Estimated by a model fitted to DFT

We ran ML-predicted r2SCAN+rVV10 on ZrRh₃ (100) on Sr₃SnO (100) and found that its work of separation is 2.4 J/m2.
When iron platinum (101) on MgO₂H₂ (0001) is calculated with ML-predicted r2SCAN+rVV10 (remark: this method failed a lab check: work of separation), the work of separation is 0.39 J/m2.
When tetragonal molybdenum dioxide (100) on rubidium sulfide (111) is calculated with ML-predicted r2SCAN+rVV10 (remark: this method failed a lab check: work of separation), the work of separation is 0.5 J/m2.
When La₃TaO₇ (100) on Cu₃VS₄ (100) is calculated with ML-predicted r2SCAN+rVV10, the work of separation is 1.31 J/m2.
We ran ML-predicted r2SCAN+rVV10 on Te₃SeO₈ (001) on RbNdO₂ (0001) and found that its work of separation is 0.46 J/m2.
We ran ML-predicted r2SCAN+rVV10 on P63/mmc Zr2InN(0001) on Pm-3n V3Ge(111) and found that its work of separation is 4.09 J/m2.
We ran ML-predicted r2SCAN+rVV10 on Cmcm TiSi2(010) on Pnma SrCO3(101) (remark: this method failed a lab check: work of separation) and found that its work of separation is 0.87 J/m2.
We ran ML-predicted r2SCAN+rVV10 on ZrRu (100) on niobium (110) and found that its work of separation is 5.1 J/m2.
When lithium chloride (100) on potassium niobate (100) is calculated with ML-predicted r2SCAN+rVV10, the work of separation is 0.3 J/m2.
When aluminum (111)/cobalt disilicide (110) (fluorite structure) is calculated with ML-predicted r2SCAN+rVV10 (remark: this method has passed no lab check, and failed one on pairs that react), the work of separation is 2.58 J/m2.
We ran ML-predicted r2SCAN+rVV10 on Pm-3m LaPd3(111) on I4/mmm Pt2Si(101) and found that its work of separation is 2.74 J/m2.
We ran ML-predicted r2SCAN+rVV10 on palladium (111) on ditantalum nitride (112̄1̄) and found that its work of separation is 4.63 J/m2.
We ran ML-predicted r2SCAN+rVV10 on hafnium (0001) on titanium cobalt antimonide (110) (remark: this method failed a lab check: work of separation) and found that its work of separation is 3.51 J/m2.
We ran ML-predicted r2SCAN+rVV10 on ditungsten carbide (101) on polonium (100) and found that its work of separation is 2.53 J/m2.
When Co₂Al₉ (101) on 6H silicon carbide (0001)A is calculated with ML-predicted r2SCAN+rVV10 (remark: this method failed a lab check: work of separation), the work of separation is 4.42 J/m2.
When Im-3m Na(111) on Pm-3n V3Ge(111) is calculated with ML-predicted r2SCAN+rVV10, the work of separation is 1.23 J/m2.
We ran ML-predicted r2SCAN+rVV10 on Cmcm TaB(010) on Cmcm NiB(111) and found that its work of separation is 5.1 J/m2.
When strontium orthovanadate (011̄2) on BiAlO₃ (112̄0) is calculated with ML-predicted r2SCAN+rVV10, the work of separation is 1.66 J/m2.
When PtSb (101̄1) on FeCo (110) is calculated with ML-predicted r2SCAN+rVV10, the work of separation is 2.87 J/m2.
When potassium niobate (010) on strontium metatantalate (100) is calculated with ML-predicted r2SCAN+rVV10, the work of separation is 2.26 J/m2.
When Cmc21 Ag2GeS3(100) on Fm-3m KBr(110) is calculated with ML-predicted r2SCAN+rVV10, the work of separation is 0.27 J/m2.
We ran ML-predicted r2SCAN+rVV10 on lead chlorofluoride (001) on magnesium germanium arsenide (100) and found that its work of separation is 0.52 J/m2.
When dicobalt silicide (100) on Nb₅B₆ (010) is calculated with ML-predicted r2SCAN+rVV10, the work of separation is 5.95 J/m2.
When Al(111) on SrMoO4(001) (scheelite structure) is calculated with ML-predicted r2SCAN+rVV10 (remark: this method failed a lab check: a work of adhesion's change between two substrates), the work of separation is 0.73 J/m2.